Machine-learning estimates, not calculations

Crystal & Method & Remark & Result \\
\hline
film of Sc (0001) on SnO$_{2}$ (101) & ML-r2SCAN+rVV10 & this method failed a lab check: a work of adhesion's change between two substrates & work of separation (WoS) 6.82 J/m² \\
TiSi$_{2}$ (021) [Cmcm]/trigonal SnS$_{2}$ (0001) interface & ML-r2SCAN+rVV10 & this method failed a lab check: work of separation & work of interfacial separation 1.51 J/m² \\
fcc Al (100)/orthorhombic SiSe$_{2}$ (100) interface & ML-r2SCAN+rVV10 & this method failed a lab check: work of separation & work of interfacial separation 0.22 J/m² \\
cubic BaZrO$_{3}$ (100)/kesterite Cu$_{2}$ZnGeTe$_{4}$ (001) interface & ML-r2SCAN+rVV10 & - & work of interfacial separation 1.11 J/m² \\
rock-salt LiI (100)/chalcopyrite ZnSnSb$_{2}$ (100) interface & ML-r2SCAN+rVV10 & - & work of interfacial separation 0.16 J/m² \\
Pm-3m YMg(100) on Pm-3m ScAl3(110) & ML-r2SCAN+rVV10 & - & work of interfacial separation 2.26 J/m² \\
fcc Al (111)/rhombohedral Ti$_{5}$Al$_{2}$C$_{3}$ (0001) interface & ML-r2SCAN+rVV10 & - & work of interfacial separation 3.69 J/m² \\
Fm-3m Co2MnSi(111) on I4/m Ti5Se4(100) & ML-r2SCAN+rVV10 & - & work of interfacial separation 2.41 J/m² \\
hexagonal SrAg$_{5}$ (10-10)/orthorhombic Nb$_{2}$C (100) interface & ML-r2SCAN+rVV10 & - & work of interfacial separation 2.49 J/m² \\
Pm-3n Cr3Si(100) on P21/c As2S3(010) & ML-r2SCAN+rVV10 & this method failed a lab check: work of separation & work of interfacial separation 2.57 J/m² \\
tetragonal TiAlN$_{2}$ (001) [rock salt (100)]/tetragonal CuAlS$_{2}$ (110) interface & ML-r2SCAN+rVV10 & this method failed a lab check: work of separation & work of interfacial separation 1.11 J/m² \\
rock-salt TbTe (100)/hexagonal VP (10-10) interface & ML-r2SCAN+rVV10 & - & work of interfacial separation 1.34 J/m² \\
β′-TaRu (111)/413 MAX phase AlTi$_{4}$N$_{3}$ (0001) interface & ML-r2SCAN+rVV10 & - & work of interfacial separation 4.99 J/m² \\
hexagonal Zr$_{5}$Al$_{3}$C (10-11)/orthorhombic PtSi (101) interface & ML-r2SCAN+rVV10 & - & work of interfacial separation 3.55 J/m² \\
film of Ir (111) on ZrO2-terminated BaZrO$_{3}$ (001) & ML-r2SCAN+rVV10 & this method failed a lab check: a work of adhesion's change between two substrates & work of separation (WoS) 1.32 J/m² \\
cubic ThN (100)/orthorhombic PdS$_{2}$ (001) interface & ML-r2SCAN+rVV10 & this method failed a lab check: work of separation & work of interfacial separation 1.62 J/m² \\